Estimated by a model fitted to DFT

| Compound | Method | Remark | Interfacial work of separation [J/m^2] |
|---|---|---|---|
| cubic YN (100)/rhombohedral Al2O3 (0001) | surrogate r2SCAN+rVV10 | - | 1.88 |
| CsCl-type NdCd (110)/rhombohedral Sr2NI (11-20) | surrogate r2SCAN+rVV10 | this method failed a lab check: work of separation | 1.08 |
| SnO2 (100)/Au (111) interface | surrogate r2SCAN+rVV10 | this method failed a lab check: a work of adhesion's change between two substrates | 0.78 |
| Na(110) on YB6(111) (calcium hexaboride structure) | surrogate r2SCAN+rVV10 | this method has passed no lab check, and failed one on pairs that react | 0.86 |
| cubic LaSe (100)/rhombohedral LaCuO3 (01-12) | surrogate r2SCAN+rVV10 | - | 5.2 |
| tetragonal NbP (101)/delafossite PtCoO2 (01-12) | surrogate r2SCAN+rVV10 | - | 2.93 |
| monoclinic Nb6C5 (021)/B27-TiB (001) | surrogate r2SCAN+rVV10 | - | 3.97 |
| hexagonal Dy (0001)/tetragonal MnPd (110) | surrogate r2SCAN+rVV10 | - | 3.2 |